Approximate values: calculated results with some random noise added.

Method: approximate DFT-HSE06; property: association energy (energy released on pairing) for (F(C)–O(i))^0 from F(C)^0 + O(i)^0; structure: a defect pair of a substitutional F impurity at the C site and an O interstitial in 4H-SiC; value: 4.93 eV.
Note that the approximate DFT-r2SCAN segregation energy E_seg from the InP interior for interstitial Cu at the In0.5Al0.5As/InP(001) interface (impurity sheet density 1.43×10¹⁴ cm⁻²) is about -0.1 eV.
In the case of the Co/Cu interface, the W_sep from approximate DFT-r2SCAN is 4.1 J m-2.
The conduction-band edge of Ga2O3 above that of InTaO4 obtained with approximate r²SCAN+rVV10 with HSE06 band edges for R-3c Ga2O3(01-12) on P2/c InTaO4(010) is -0.2 eV.
The short answer is that the approximate DFT-r2SCAN 3D migration barrier for the W–vacancy pair moving on the Ta sublattice in bcc Ta (#229) is about 1.56 eV.
Our approximate DFT-HSE06 estimate of the (-2/0) level relative to the valence band maximum for a defect pair of a substitutional Sn impurity at the Hf site and a substitutional Sn impurity at the Hf site in monoclinic HfO2 is 4.9 eV.
The (-1/0) level relative to the valence band maximum that approximate PBE0 assigns to a defect pair of a substitutional C impurity at the O site and a vacant O site in m-ZrO2 is about 3.79 eV.
The entry for In0.625Al0.375P/GaP0.6875Sb0.3125 on GaAs(001) records the approximate HSE06 + spin-orbit coupling valence-band edge of In0.625Al0.375P above that of GaP0.6875Sb0.3125 as -0.55 eV.
Property: association energy (energy released on pairing) for neutral pair from neutral constituents; system: interstitial C next to interstitial N in 4H-SiC (P63mc) (remark: N_i can rearrange into a lower defect); approximate DFT-HSE06 value: about 3.3 eV.
Based on approximate r²SCAN (Ansatz, relaxing), the segregation energy normalized by the number of defects for a (10-13) grain boundary in Ru with S substituted at both the large- and small-volume sites (2× supercell) is estimated at -0.5 eV.
We consider the In0.25Al0.75As0.3125P0.6875–AlxGa1−xAs (x = 0.375) heterointerface, (001) orientation, at the in-plane lattice constant of GaAs, for which the approximate HSE06 + spin-orbit coupling valence-band edge of In0.25Al0.75As0.3125P0.6875 above that of Al0.375Ga0.625As is -0.46 eV.
The entry for P on Si's site in HfSiO4 (I41/amd) records the approximate DFT-HSE06 metastable (0/+1) level's depth below the conduction band minimum as 0.6 eV.
Method: approximate DFT-r2SCAN; property: formation energy ΔEf per vacancy; structure: In migration by the vacancy mechanism in Rh (Fm-3m, fcc, on Rh's site, paired with a vacancy of Rh); value: 1.63 eV.
Note that the approximate PBE0 (-3/-2) level relative to the valence band maximum for a defect pair of a substitutional La impurity at the Hf site and Si on the Hf site in Hf1 O4 Si1 (#141) is about 6.31 eV.
In the approximate DFT-HSE06 description of a defect pair of a substitutional Cl impurity at the S site and a substitutional Ta impurity at the Mo site in 2H-MoS2 (#194), the association energy (energy released on pairing) for neutral pair from neutral constituents is 1.4 eV.
System: a defect pair of a substitutional Ti impurity at the Hf site and a N interstitial in baddeleyite-type HfO2 (remark: Ti_Hf–N_i(-3) can rearrange into a lower defect; Ti_Hf–N_i can rearrange into a lower defect); functional: approximate DFT-HSE06; (-3/-1) level's depth below the conduction band minimum: about 2.3 eV.
The approximate DFT-HSE06 number for the migration energy along [1 -1 0] of La interstitial migration in monoclinic ZrO2 (#14, triply positive) is about 2.5 eV.
For Hf interstitial migration in diamond-cubic C (#227, singly positive, unpaired electrons: 1) (remark: In r2SCAN a form with the displaced host atom further from the guest, or the host further rearranged, lies up to 1.2 eV below the lowest compact form), the 3D migration barrier at the approximate DFT-r2SCAN level of theory is about 2.68 eV.
